Sm$_{4}$SiO$_{8}$'s ML-estimated band gap is 5.4 eV.